Estimates for ideal, clean interfaces

Calculations on Ir4Si5 (001) on top of InPS4 (100) with estimated r2SCAN+rVV10 (remark: this method failed a lab check: work of separation) yield a W_sep of 1.1 J/m^2.
With estimated r2SCAN+rVV10, we obtain for Zr5Te4 (100) on top of CuAlS2 (110) (remark: this method failed a lab check: work of separation) a W_sep of 0.81 J/m^2.
Calculations on Ti8C5 (01-12) on top of SrSe (100) with estimated r2SCAN+rVV10 (remark: this method failed a lab check: work of separation) yield a W_sep of 0.87 J/m^2.
Calculations on ZrSiS (001) on top of Fe2O3 (0001) with estimated r2SCAN+rVV10 (remark: this method failed a lab check: work of separation) yield a W_sep of 0.62 J/m^2.
Calculations on Pm-3m PaIr3(100) on I4/mcm V5Si3(101) with estimated r2SCAN+rVV10 yield a W_sep of 5.57 J/m^2.
Calculations on Fm-3m TbAs(100) on Pmmn Cu3Al(021) with estimated r2SCAN+rVV10 yield a W_sep of 1.8 J/m^2.
Calculations on NdS (100) on top of InSe (0001) (P-6m2) with estimated r2SCAN+rVV10 (remark: this method failed a lab check: work of separation) yield a W_sep of 0.58 J/m^2.
Calculations on NbRu (110) on top of WSe2 (0001) with estimated r2SCAN+rVV10 (remark: this method failed a lab check: work of separation) yield a W_sep of 1.17 J/m^2.
With estimated r2SCAN+rVV10, we obtain for Pt (111) on scheelite-type PbWO4 (001) (remark: this method failed a lab check: a work of adhesion's change between two substrates) a W_sep of 0.77 J/m^2.
With estimated r2SCAN+rVV10, we obtain for Pnma ZrGe(001) on Fm-3m K2PdCl6(111) (remark: this method failed a lab check: work of separation) a W_sep of 1.52 J/m^2.
Calculations on ZrTe3 (001) on top of Au (100) with estimated r2SCAN+rVV10 yield a W_sep of 1.11 J/m^2.
With estimated r2SCAN+rVV10, we obtain for Fm-3m PtSn2(110) on P-3m1 MgCl2(0001) (remark: this method failed a lab check: work of separation) a W_sep of 0.22 J/m^2.
Calculations on YbHg (111) on top of HgIn (11-20) with estimated r2SCAN+rVV10 yield a W_sep of 1.85 J/m^2.
Calculations on TaB (010) on top of ferroelectric orthorhombic ZrO2 (100) with estimated r2SCAN+rVV10 (remark: this method failed a lab check: work of separation) yield a W_sep of 2.95 J/m^2.
With estimated r2SCAN+rVV10, we obtain for NiB (010) on top of Ba3P4 (100) (remark: this method failed a lab check: work of separation) a W_sep of 1.68 J/m^2.
Calculations on Mg2Si (111) on top of hexagonal ZnS (0001)B with estimated r2SCAN+rVV10 yield a W_sep of 0.73 J/m^2.
With estimated r2SCAN+rVV10, we obtain for Cu (111) on A-type sesquioxide-type La2O3 (0001) (remark: this method failed a lab check: a work of adhesion's change between two substrates) a W_sep of 0.91 J/m^2.
Calculations on I4/mmm In(101) on Pnma Ca2Si(001) with estimated r2SCAN+rVV10 (remark: this method failed a lab check: work of separation) yield a W_sep of 1.3 J/m^2.
With estimated r2SCAN+rVV10, we obtain for C2 Ni5Ge3(100) on Im-3m Cr(100) a W_sep of 3.9 J/m^2.
With estimated r2SCAN+rVV10, we obtain for Ba3P4 (100) on top of cubic GeTe (100) a W_sep of 0.96 J/m^2.
With estimated r2SCAN+rVV10, we obtain for SrS (100) on top of KAs (001) a W_sep of 0.28 J/m^2.
Calculations on RuB2 (001) on top of Mg2Sn (110) with estimated r2SCAN+rVV10 (remark: this method failed a lab check: work of separation) yield a W_sep of 2.67 J/m^2.
With estimated r2SCAN+rVV10, we obtain for hexagonal Co (0001) on top of Cu2HgSiTe4 (110) (remark: this method failed a lab check: work of separation) a W_sep of 1.54 J/m^2.
Calculations on 1T'-MoTe2 (001) on top of wurtzite CuI (10-10) with estimated r2SCAN+rVV10 (remark: this method failed a lab check: work of separation) yield a W_sep of 0.19 J/m^2.